ML estimates (not calculations).

ML-r2SCAN run on La2Th2C3 (#166) finished: plasma frequency = 2.77 eV